# Estimates from a network trained on simulations for real and hypothetical materials (not first-principles results)

Na3Se4 (space group C2) by ML-r2SCAN+rVV10 => average electron effective mass 0.48 mₑ
Ba3AsP (space group Cmmm) by ML-r2SCAN+rVV10 => average electron effective mass 0.39 mₑ
CoF4Mg (space group C2, monoclinic) by ML-r2SCAN+rVV10 => average electron effective mass 34 mₑ
Bi3O7Ta (space group R-3m, rhombohedral) by ML-r2SCAN+rVV10 => average electron effective mass 0.84 mₑ
HKMnO10P3 (space group C2/c, monoclinic) by ML-r2SCAN => average electron effective mass 1.93 mₑ
Ga8H12BrN3 (space group Pmc21) by ML-r2SCAN+rVV10 => average electron effective mass 0.77 mₑ
C10H12BrN3O (space group P-1, triclinic) by ML-r2SCAN+rVV10 => average electron effective mass 6.0 mₑ
AlF6K2Li (space group P-1, triclinic) by ML-r2SCAN => average electron effective mass 0.59 mₑ